{"compound": "Ca₂Mg₃Zr₈Cd₃O₂₄", "space_group": "Pm, monoclinic", "method": "ML-HSE", "formation energy [eV/atom]": -3.0}
{"compound": "TlLaIn₂Br₆", "space_group": "P6₃/m, hexagonal", "method": "ML-r²SCAN+rVV10", "formation energy [eV/atom]": -1.4}
{"compound": "Ca₄In₂Sn₃Sb₂", "space_group": "C2, monoclinic", "method": "ML-r²SCAN", "formation energy [eV/atom]": -0.7}
{"compound": "CsAuNpS₃", "space_group": "Cmcm, orthorhombic", "method": "ML-r²SCAN+rVV10", "formation energy [eV/atom]": -1.4}